# Output of a DFT surrogate for real and hypothetical materials

With ML-r²SCAN, we obtain for a neutral vacancy on the Ir sublattice (V<sub>Ir</sub>) in orthorhombic Mg<sub>2</sub>Ir [Cmcm] (Ir-rich conditions) a ΔE<sub>f</sub> of 1.28 eV. With ML-r²SCAN+rVV10 with HSE06 band edges, we obtain for the cubic ZnSe(110)/orthorhombic P(010) interface a hole barrier from the film into the substrate of -1.51 eV. With ML-r²SCAN, we obtain for 4H-SiC(0001) with a ZrW<sub>2</sub> overlayer an interfacial energy σ of 0.54 J/m2. With ML-r²SCAN, we obtain for the (010) orthorhombic Fe<sub>7</sub>Cu<sub>2</sub> surface [Fmmm] a WF of 4.65 eV. With ML-r²SCAN+rVV10, we obtain for rhombohedral Y<sub>16</sub>NiTe<sub>8</sub>PtSe<sub>6</sub> [R-3m] an estimated energy gap of 0.00 eV. Calculations on the (213) tetragonal NaPrH<sub>4</sub> surface [I4<sub>1</sub>/a] with ML-r²SCAN yield a surface energy γ of 0.52 J/m2. Calculations on trigonal CaMgTiO<sub>4</sub> [P3m1] with ML-r²SCAN yield an estimated energy gap of 3.22 eV. With ML-r²SCAN, we obtain for the (110) tetragonal PuMo<sub>2</sub>Si<sub>2</sub>C surface [P4/mmm] a surface energy γ of 2.01 J/m2. With ML-r²SCANh, we obtain for tetragonal Be<sub>2</sub>SiSe<sub>4</sub> [I-42m] an estimated energy gap of 3.24 eV. With ML-r²SCAN+rVV10 with HSE06 band edges, we obtain for N on Se's site in BaAsSe3 [P21/c] (remark: further charges may be stable) a (0/−1) thermodynamic transition level above the valence band edge of 0.92 eV. With ML-HSE06 on a learned potential's paths, we obtain for In vacancy diffusion in orthorhombic In<sub>3</sub>As<sub>2</sub>P [Imm2] (ion charge: 3, path: the easiest) an activation energy for migration of 1.53 eV. Calculations on HgAl2GeO6 [P21/c] with ML-r²SCAN yield a modulus of rigidity (G) of 70 GPa. With ML-r²SCAN+rVV10, we obtain for rhombohedral Ba<sub>2</sub>Y<sub>2</sub>Bi<sub>3</sub> [R-3m] a modulus of rigidity (G) of 10.5 GPa. Calculations on tetragonal NaZn<sub>4</sub>V<sub>3</sub>Se<sub>12</sub> [I-42d] with ML-r²SCAN yield a high-frequency dielectric constant of 7.49. Calculations on a vacancy on the Mg sublattice (V<sub>Mg</sub>) in orthorhombic MgCdSb<sub>4</sub> [F222] with ML-HSE (remark: further charges may be stable) yield a (0/−1) thermodynamic transition level above the valence band edge of 0.18 eV. Calculations on the (211) monoclinic NiPt<sub>7</sub>Cu<sub>4</sub> surface [P2<sub>1</sub>/m] with ML-RPBE yield a ΔE<sub>ads</sub>(CO) at the RPBE level of -1.58 eV.